# Approximate values from a learned model for possibly hypothetical materials (not simulated directly)

ruthenium(10-11)/monolayer hafnium disulfide junction
functional: ML-r2SCAN+rVV10 with HSE06 band edges
remark: this method failed a lab check
electron barrier: 0.49 eV

titanium(11-20)/monolayer bismuth oxybromide junction
functional: ML-r2SCAN+rVV10 with HSE06 band edges
remark: this method failed a lab check
electron barrier: -0.65 eV

vanadium ditelluride/monolayer phosphorene junction
functional: ML-r2SCAN+rVV10 with HSE06 band edges
remark: this method failed a lab check
electron barrier: 0.96 eV

tin(100)/monolayer MoSSe (Se side down) junction
functional: ML-r2SCAN+rVV10 with HSE06 band edges
remark: this method failed a lab check
electron barrier: 0.84 eV

ruthenium dioxide (110)/monolayer tungsten diselenide junction
functional: ML-r2SCAN+rVV10 with HSE06 band edges
remark: this method failed a lab check
electron barrier: 1.63 eV

monolayer SnS2 on NbSe2
functional: ML-r2SCAN+rVV10 with HSE06 band edges
remark: this method failed a lab check
electron barrier: 0.76 eV

tungsten(110)/monolayer tin monosulfide junction
functional: ML-r2SCAN+rVV10 with HSE06 band edges
remark: this method failed a lab check
electron barrier: 0.90 eV

lead(110)/monolayer gallium telluride junction
functional: ML-r2SCAN+rVV10 with HSE06 band edges
remark: this method failed a lab check
electron barrier: 0.43 eV

titanium carbide (100)/monolayer α-In2Se3 (octahedral indium down) junction
functional: ML-r2SCAN+rVV10 with HSE06 band edges
remark: this method failed a lab check
electron barrier: -0.37 eV

zirconium silicon sulfide/monolayer molybdenum disulfide junction
functional: ML-r2SCAN+rVV10 with HSE06 band edges
remark: this method failed a lab check
electron barrier: 0.74 eV

niobium(110)/monolayer lead iodide junction
functional: ML-r2SCAN+rVV10 with HSE06 band edges
remark: this method failed a lab check
electron barrier: 1.08 eV

aluminum(110)/monolayer zirconium trisulfide junction
functional: ML-r2SCAN+rVV10 with HSE06 band edges
remark: this method failed a lab check
electron barrier: 0.09 eV

titanium disulfide/monolayer tin selenide junction
functional: ML-r2SCAN+rVV10 with HSE06 band edges
remark: this method failed a lab check
electron barrier: 1.56 eV

monolayer MoSi2N4 on Pd(100)
functional: ML-r2SCAN+rVV10 with HSE06 band edges
remark: this method failed a lab check
electron barrier: 0.50 eV

copper(100)/monolayer zirconium diselenide junction
functional: ML-r2SCAN+rVV10 with HSE06 band edges
remark: this method failed a lab check
electron barrier: 0.25 eV

tungsten(111)/monolayer molybdenum disulfide junction
functional: ML-r2SCAN+rVV10 with HSE06 band edges
remark: this method failed a lab check
electron barrier: 0.72 eV